Surrogate-model predictions

crystal & symmetry & case & method & remark & result \\
\hline
4H-silicon carbide & P63mc & Al_C–Na_i & estimated HSE06 & shallow levels aren't counted & E(+/0) - E_VBM 0.98 eV \\
alpha-Al2O3 & R-3c & Fe on Al's site next to La on Al's site & estimated HSE06 & shallow levels aren't counted & E(3+/2+) - E_VBM 0.05 eV \\
gallium nitride & - & Cu_Ga–F_N & ML-predicted HSE06 & shallow levels aren't counted & E(+/0) - E_VBM 0.72 eV \\
monoclinic zirconia & - & Nb_Zr–Be_i & surrogate HSE06 & shallow levels aren't counted & E(2+/+) - E_VBM 3.69 eV \\
bixbyite In2O3 & Ia-3 & Ga on O's site next to interstitial Li & ML-HSE06 & shallow levels aren't counted & E(4+/2+) - E_VBM 1.58 eV \\
rutile titanium dioxide & - & P_O–F_i & surrogate HSE06 & shallow levels aren't counted & E(0/2−) - E_VBM 2.28 eV \\
wurtzite ZnO & P63mc & S on O's site next to Se on O's site & ML-HSE06 & shallow levels aren't counted & E(2+/+) - E_VBM 0.48 eV \\
InGaZnO4 & P2/m & Si on O's site next to Ti on Ga's site, an ordered alloy & ML-estimated HSE06 & shallow levels aren't counted & E(5+/3+) - E_VBM 1.14 eV \\